Machine-learning estimates

We ran ML-HSE06 with spin–orbit coupling on In0.3125Ga0.6875N/Al0.125Ga0.875N on Mg0.25Zn0.75O(0001) (remark: this method failed a lab check) and found that its valence band offset of In0.3125Ga0.6875N with respect to Al0.125Ga0.875N is 0.35 eV. When the InGaAs (In content 62.5%)/In0.0625Ga0.9375As0.125Sb0.875 interface (substrate: In0.125Ga0.875Sb(001)) is calculated with ML-HSE06 with spin–orbit coupling (remark: this method failed a lab check), the valence band offset of In0.625Ga0.375As with respect to In0.0625Ga0.9375As0.125Sb0.875 is -0.37 eV. We ran ML-HSE06 with spin–orbit coupling on the InGaSb (In content 25%)/Hg0.125Zn0.3125Mg0.5625Se interface (substrate: Zn0.3125Cd0.6875Se(001)) (remark: this method failed a lab check) and found that its valence band offset of In0.25Ga0.75Sb with respect to Hg0.125Zn0.3125Mg0.5625Se is 2.00 eV. We ran ML-HSE06 with spin–orbit coupling on Ge0.875Sn0.125/Si0.65625Ge0.28125Sn0.0625 on Si(001) (remark: this method failed a lab check) and found that its valence band offset of Ge0.875Sn0.125 with respect to Si0.65625Ge0.28125Sn0.0625 is 0.79 eV. When the InGaAs (In content 93.75%)/In0.5Al0.1875Ga0.3125As interface (substrate: Cd0.0625Mg0.9375Se(110)) is calculated with ML-HSE06 with spin–orbit coupling (remark: this method failed a lab check), the valence band offset of In0.9375Ga0.0625As with respect to In0.5Al0.1875Ga0.3125As is 0.21 eV. When GaAs/In0.625Al0.375P on In0.3125Ga0.6875As(001) is calculated with ML-HSE06 with spin–orbit coupling (remark: this method failed a lab check), the valence band offset of GaAs with respect to In0.625Al0.375P is 0.69 eV. When the InGaAs (In content 68.75%)/Hg0.0625Zn0.9375S0.0625Se0.9375 interface (substrate: AlAs(001)) is calculated with ML-HSE06 with spin–orbit coupling (remark: this method failed a lab check), the valence band offset of In0.6875Ga0.3125As with respect to Hg0.0625Zn0.9375S0.0625Se0.9375 is 1.04 eV. When the InP/GeSn (Sn content 6.25%) interface (substrate: GaAs(110)) is calculated with ML-HSE06 with spin–orbit coupling (remark: this method failed a lab check), the valence band offset of InP with respect to Ge0.9375Sn0.0625 is -0.90 eV. We ran ML-HSE06 with spin–orbit coupling on the In0.3125Ga0.6875As0.3125Sb0.6875/In0.1875Al0.25Ga0.5625As0.25Sb0.75 interface (substrate: InAs(110)) (remark: this method failed a lab check) and found that its valence band offset of In0.3125Ga0.6875As0.3125Sb0.6875 with respect to In0.1875Al0.25Ga0.5625As0.25Sb0.75 is 0.09 eV. When In0.4375Ga0.5625As/In0.5Ga0.5As0.1875P0.8125 on GaAs(001) is calculated with ML-HSE06 with spin–orbit coupling (remark: this method failed a lab check), the valence band offset of In0.4375Ga0.5625As with respect to In0.5Ga0.5As0.1875P0.8125 is 0.49 eV. We ran ML-HSE06 with spin–orbit coupling on the In0.5Ga0.5As0.9375P0.0625/InAlP (In content 37.5%) interface (substrate: GaAs0.375P0.625(001)) (remark: this method failed a lab check) and found that its valence band offset of In0.5Ga0.5As0.9375P0.0625 with respect to In0.375Al0.625P is 1.04 eV. We ran ML-HSE06 with spin–orbit coupling on the InGaAs (In content 87.5%)/AlPSb (Sb content 50%) interface (substrate: In0.375Ga0.625As(001)) (remark: this method failed a lab check) and found that its valence band offset of In0.875Ga0.125As with respect to AlP0.5Sb0.5 is 0.27 eV. When the In0.375Ga0.625As0.75P0.25/GaAsP (P content 6.25%) interface (substrate: GaAs(001)) is calculated with ML-HSE06 with spin–orbit coupling (remark: this method failed a lab check), the valence band offset of In0.375Ga0.625As0.75P0.25 with respect to GaAs0.9375P0.0625 is 0.04 eV. When the ZnSeTe (Te content 25%)/ZnMgSe (Zn content 62.5%) interface (substrate: InP(001)) is calculated with ML-HSE06 with spin–orbit coupling (remark: this method failed a lab check), the valence band offset of ZnSe0.75Te0.25 with respect to Zn0.625Mg0.375Se is 0.65 eV. When Si0.03125Ge0.96875/In0.25Al0.75As on In0.235Ga0.765As(001) is calculated with ML-HSE06 with spin–orbit coupling (remark: this method failed a lab check), the valence band offset of Si0.03125Ge0.96875 with respect to In0.25Al0.75As is 1.02 eV. When the GaAsSb (Sb content 87.5%)/InAlAs (In content 37.5%) interface (substrate: GaSb(001)) is calculated with ML-HSE06 with spin–orbit coupling (remark: this method failed a lab check), the valence band offset of GaAs0.125Sb0.875 with respect to In0.375Al0.625As is 0.67 eV. When the In0.125Al0.4375Ga0.4375P0.875Sb0.125/SiGe (Ge content 87.5%) interface (substrate: AlAs(001)) is calculated with ML-HSE06 with spin–orbit coupling (remark: this method failed a lab check), the valence band offset of In0.125Al0.4375Ga0.4375P0.875Sb0.125 with respect to Si0.125Ge0.875 is -0.84 eV. When In0.1875Ga0.8125N/Cd0.0625Zn0.9375O on GaN(0001) is calculated with ML-HSE06 with spin–orbit coupling (remark: this method failed a lab check), the valence band offset of In0.1875Ga0.8125N with respect to Cd0.0625Zn0.9375O is 0.07 eV. We ran ML-HSE06 with spin–orbit coupling on the InAlSb (In content 18.75%)/In0.0625Al0.3125Ga0.625Sb interface (substrate: InAs0.625Sb0.375(001)) (remark: this method failed a lab check) and found that its valence band offset of In0.1875Al0.8125Sb with respect to In0.0625Al0.3125Ga0.625Sb is -0.29 eV. We ran ML-HSE06 with spin–orbit coupling on the InAlAs (In content 18.75%)/InAlAs (In content 12.5%) interface (substrate: Si0.0625Ge0.9375(110)) (remark: this method failed a lab check) and found that its valence band offset of In0.1875Al0.8125As with respect to In0.125Al0.875As is 0.06 eV. We ran ML-HSE06 with spin–orbit coupling on the In0.125Ga0.875As0.6875Sb0.3125/InGaP (In content 50%) interface (substrate: Ge(001)) (remark: this method failed a lab check) and found that its valence band offset of In0.125Ga0.875As0.6875Sb0.3125 with respect to In0.5Ga0.5P is 0.96 eV. We ran ML-HSE06 with spin–orbit coupling on the ZnO/InGaN (In content 25%) interface (substrate: ZnO(10−10)) (remark: this method failed a lab check) and found that its valence band offset of ZnO with respect to In0.25Ga0.75N is -0.16 eV. When the ZnMgS (Zn content 6.25%)/SiGe (Ge content 6.25%) interface (substrate: Si0.5Ge0.5(110)) is calculated with ML-HSE06 with spin–orbit coupling (remark: this method failed a lab check), the valence band offset of Zn0.0625Mg0.9375S with respect to Si0.9375Ge0.0625 is -2.20 eV. We ran ML-HSE06 with spin–orbit coupling on the InGaAs (In content 31.25%)/InAsP (P content 62.5%) interface (substrate: InP(001)) (remark: this method failed a lab check) and found that its valence band offset of In0.3125Ga0.6875As with respect to InAs0.375P0.625 is 0.27 eV. When the GaPSb (Sb content 18.75%)/InAlP (In content 12.5%) interface (substrate: GaAs(001)) is calculated with ML-HSE06 with spin–orbit coupling (remark: this method failed a lab check), the valence band offset of GaP0.8125Sb0.1875 with respect to In0.125Al0.875P is 0.86 eV. We ran ML-HSE06 with spin–orbit coupling on the GaAsSb (Sb content 56.25%)/InGaP (In content 75%) interface (substrate: InP(110)) (remark: this method failed a lab check) and found that its valence band offset of GaAs0.4375Sb0.5625 with respect to In0.75Ga0.25P is 0.82 eV. When the AlGaN (Al content 56.25%)/InGaN (In content 37.5%) interface (substrate: GaN(0001)) is calculated with ML-HSE06 with spin–orbit coupling (remark: this method failed a lab check), the valence band offset of Al0.5625Ga0.4375N with respect to In0.375Ga0.625N is -0.75 eV. We ran ML-HSE06 with spin–orbit coupling on the InAlAs (In content 50%)/In0.625Al0.375As0.4375P0.5625 interface (substrate: GaAs0.625Sb0.375(001)) (remark: this method failed a lab check) and found that its valence band offset of In0.5Al0.5As with respect to In0.625Al0.375As0.4375P0.5625 is 0.17 eV. When In0.3125Ga0.6875As/AlAs on InP(001) is calculated with ML-HSE06 with spin–orbit coupling (remark: this method failed a lab check), the valence band offset of In0.3125Ga0.6875As with respect to AlAs is 0.47 eV. We ran ML-HSE06 with spin–orbit coupling on the CdSTe (Te content 25%)/In0.875Al0.0625Ga0.0625As interface (substrate: GaSb(001)) (remark: this method failed a lab check) and found that its valence band offset of CdS0.75Te0.25 with respect to In0.875Al0.0625Ga0.0625As is -0.64 eV. We ran ML-HSE06 with spin–orbit coupling on the InAlP (In content 12.5%)/AlGaP (Al content 50%) interface (substrate: GaAs(001)) (remark: this method failed a lab check) and found that its valence band offset of In0.125Al0.875P with respect to Al0.5Ga0.5P is -0.26 eV. When the AlGaP (Al content 50%)/AlP interface (substrate: GaP(110)) is calculated with ML-HSE06 with spin–orbit coupling (remark: this method failed a lab check), the valence band offset of Al0.5Ga0.5P with respect to AlP is 0.29 eV.